compound & theory & remark & electron barrier from the first layer into the second [eV] \\
\hline
PbSn0.75Ti0.25O3/La0.5Y0.5LuO3 on NaTaO3(001) & an ML model of a dielectric-dependent hybrid with spin–orbit coupling & this method failed a lab check & 3.17 \\
KNb0.75Ta0.25O3/SrHfO3 heterojunction, (001) orientation, at the in-plane lattice constant of Ba0.5Pb0.5SnO3 & an ML model of a dielectric-dependent hybrid with spin–orbit coupling & this method failed a lab check & 2.94 \\
β-Al0.5In0.25Ga1.25O3/β-AlGaO3 heterojunction, (−201) orientation, at the in-plane lattice constant of β-AlGaO3 & an ML model of a dielectric-dependent hybrid with spin–orbit coupling & this method failed a lab check & 0.66 \\
β-Al1.5In0.25Ga0.25O3/β-AlGaO3 heterojunction, (001) orientation, at the in-plane lattice constant of β-Al0.25Ga1.75O3 & an ML model of a dielectric-dependent hybrid with spin–orbit coupling & this method failed a lab check & 0.04 \\